ML estimates

ML-r²SCAN gives Y2AuAl6Ga4 in R-3m a transverse sound speed of 3.01 km/s.
ML-r²SCAN gives C15H15N3OS in No. 2 a transverse sound speed of 1.95 km/s.
ML-r²SCAN gives La20Zn4Cu7Rh in No. 140 a transverse sound speed of 1.43 km/s.
ML-r²SCAN gives Ba4MgIn2 in No. 166 a transverse sound speed of 1.47 km/s.
ML-r²SCAN gives TlCdHfF7 in No. 63 a transverse sound speed of 1.84 km/s.
ML-r²SCAN predicts that ScZrCo2 in No. 225 has a transverse sound speed of 3.34 km/s.
ML-r²SCAN gives Sc2TiZrN4 in No. 10 a transverse sound speed of 5.81 km/s.
ML-r²SCAN gives Be2(SO4)F2 in No. 15 a transverse sound speed of 3.57 km/s.
ML-r²SCAN+U gives CeAsPAuO8 in No. 19 a transverse sound speed of 2.24 km/s.
ML-r²SCAN predicts that Ag3Zn4Ti4 in No. 2 has a transverse sound speed of 2.40 km/s.
ML-r²SCAN predicts that Ti5Fe4Zn in No. 123 has a transverse sound speed of 3.53 km/s.
ML-r²SCAN+U predicts that AlTeO4 in Cmmm has a transverse sound speed of 4.34 km/s.
ML-r²SCAN gives La2Ag3Pt4Ga in No. 115 a transverse sound speed of 1.31 km/s.
ML-r²SCAN predicts that GdIr4Ni4 in P42/n has a transverse sound speed of 2.34 km/s.
ML-r²SCAN+U predicts that La3CoSc2O9 in No. 164 has a transverse sound speed of 4.06 km/s.
ML-r²SCAN+rVV10 predicts that Gd12SiAs3Pt2 in No. 166 has a transverse sound speed of 1.85 km/s.